1. CaZnHf2N4 (calcium zinc hafnium nitride) [Cmcm]: ML-HSE06 predicted smallest direct gap 1.8 eV
2. Al2CdSi6O16 [P1]: ML-r2SCAN predicted smallest direct gap 4.7 eV